Values estimated by a neural network for possibly hypothetical materials (not simulated directly).

With ML-r²SCAN, we obtain for Ca$_4$Co$_7$Ge$_6$ [No. 229] a log moment slope with log volume of 2.6.